Surrogate-model predictions for real and hypothetical materials (not first-principles results):

Compound & Theory & Remark & Mass density ρ$_{m}$ [g/cm3] \\
\hline
amorphous Hf49Al29Ni22 oxynitride with 45% N & ML-r2SCAN+rVV10 & a learned potential made the glass & 7.70 \\
amorphous P15As4S56Se25 & ML-r2SCAN+rVV10 & a learned potential made the glass & 2.70 \\
amorphous Sb51Sn49 oxide & ML-r2SCAN+rVV10 & a learned potential made the glass & 6.15 \\
amorphous Sr37Ti25Ge22C16 oxide & ML-r2SCAN+rVV10 & a learned potential made the glass & 4.09 \\
glassy silicon-antimony-tellurium-selenium (6 at.% Si, 8 at.% Sb, 71 at.% Te and 15 at.% Se) & ML-r2SCAN+rVV10 & a learned potential made the glass & 5.37 \\
amorphous Al65Hf35 oxide & ML-r2SCAN+rVV10 & a learned potential made the glass & 5.88 \\
amorphous Fe64Sc36 oxide & ML-r2SCAN+rVV10 & a learned potential made the glass & 4.63 \\
amorphous nickel-zirconium-calcium-germanium (69 at.% Ni, 15 at.% Zr, 8 at.% Ca and 8 at.% Ge) & ML-r2SCAN & a learned potential made the glass & 7.50 \\
amorphous Ni52Si48 oxide & ML-r2SCAN+rVV10 & a learned potential made the glass & 3.45 \\
amorphous Zn73W19Ge8 oxide & ML-r2SCAN+rVV10 & a learned potential made the glass & 5.90 \\
glassy tungsten-tantalum-tellurium (52 at.% W, 15 at.% Ta and 33 at.% Te) & ML-r2SCAN+rVV10 & a learned potential made the glass & 12.38 \\
glassy Ta$_{18.3}$Ba$_{12.8}$Zr$_{3.5}$O$_{65.5}$ & ML-r2SCAN+rVV10 & a learned potential made the glass & 6.66 \\